Values estimated by a neural network for known or invented materials (not calculations)

[ML-DFT (r2SCAN)] Sr3MnSb4P4Au4 in R3m: predicted bandgap energy = 0.00 eV
[ML-DFT (r2SCAN)] LaCu(SO4)2 in P-3m1: predicted bandgap energy = 1.97 eV
[ML-r2SCAN+rVV10] MgZn2Mo7RuS19 in Amm2: predicted bandgap energy = 0.69 eV
[ML-DFT (r2SCAN)] rhombohedral Zr2FeGe4Mo2Ru4 in R-3m: predicted bandgap energy = 0.00 eV
[ML-DFT (r2SCAN)] triclinic U3SiGe7Pb21F4 in P1: predicted bandgap energy = 0.00 eV
[ML-r2SCAN+rVV10] monoclinic H18PdC16N10O8 in P21/c: predicted bandgap energy = 2.15 eV
[ML-DFT (r2SCAN)] cubic IrMoVTi in F-43m: predicted bandgap energy = 0.00 eV
[ML-DFT (r2SCAN)] orthorhombic In5Mg4Ga in Cmmm: predicted bandgap energy = 0.00 eV
[ML-DFT (r2SCAN)] trigonal BaPd2 in P-3m1: predicted bandgap energy = 0.00 eV
[ML-r2SCAN+rVV10] KSrHgSb in P21: predicted bandgap energy = 0.88 eV
[ML-DFT (r2SCAN)] monoclinic Th2Ga5Nb5 in C2/m: predicted bandgap energy = 0.00 eV
[ML-DFT (r2SCAN)] Sc2ZrNb2C4 in R3m: predicted bandgap energy = 0.00 eV
[ML-r2SCAN0] KCaP in F-43m: predicted bandgap energy = 3.53 eV
[ML-DFT (r2SCAN)] monoclinic Y6VTa5 in C2/m: predicted bandgap energy = 0.00 eV
[ML-r2SCANh] Cu16Sn7PoO32 in P2/m: predicted bandgap energy = 1.99 eV
[ML-DFT (r2SCAN)] PdGeC in C2: predicted bandgap energy = 0.00 eV